Output of a DFT surrogate for possibly hypothetical materials (not first-principles results)

Pb$_5$Tc$_2$O$_{12}$ in C2/c, No. 15 | ML-DFT (r2SCAN) | estimated electronic band gap 1.78 eV
VCr3Ru4 in I4/mmm | ML-DFT (r2SCAN) | estimated electronic band gap 0.00 eV
La$_3$AsP$_2$ in I4/mmm, No. 139 | ML-r2SCAN+rVV10 | estimated electronic band gap 0.00 eV
SrTl$_2$B$_2$Ir$_2$Rh in Cmm2, No. 35 | ML-DFT (r2SCAN) | estimated electronic band gap 0.00 eV